{"formula": "Sr₃P₄O₁₃ (101̄)", "sg": "P1̄", "case": "from the bulk band edges", "xc": "ML-r²SCAN", "ionization potential (IP) [eV]": 6.98}